Estimates from a network trained on simulations for known or invented materials.

[ML-r²SCAN] NbOsRuO6 [P-42_1m]: solar-weighted absorptance of an optically thick sample = 64 %
[ML-r²SCAN] TiGa13 [R-3m]: reflectance at a wavelength of 650 nm = 77 %
[ML-r2SCAN+U and HSE06] Sr4V4S11 [Pm]: maximum piezoelectric coupling k² for the thickness mode = 1.8 %
[ML-r²SCAN] BaNiAl [P213]: universal elastic anisotropy index = 0.4
[ML-r²SCAN] Sc3Zr3NiSe2 [P-62m]: estimated band gap including spin-orbit coupling = 0.0 eV
[ML-r2SCAN+rVV10 with HSE06 band edges] Cd3HgSe4 [P-43m], Al on Cd's site, in the growth that favours it most (remark: further charges may be stable): formation energy at the VBM for charge state +1 = -0.9 eV
[ML-r²SCAN] Ba3RhSn [Fmmm]: interband part of Im ε(ω) at a photon energy of 5 eV = 4.7
[ML-rev-vdW-DF2] La35LuMo6O72 [P1]: net spin moment = 0.00 μB/atom